compound; method; remark; electron barrier height [eV]
a-Ba0.8La0.2O1.1/GaN; ML-r2SCAN with hybrid band edges; "a learned potential made the glass; this method failed a lab check"; 0.87
amorphous Ga2Ti2O7 on Si; ML-r2SCAN with hybrid band edges; "a learned potential made the glass; this method failed a lab check"; 0.34
amorphous Dy0.9Si0.1O1.55 on InGaAs2; ML-r2SCAN with hybrid band edges; "a learned potential made the glass; this method failed a lab check; 4f levels left out"; 2.73
amorphous Zn0.6B0.4O1.2 on GaN; ML-r2SCAN with hybrid band edges; "a learned potential made the glass; this method failed a lab check"; 1.27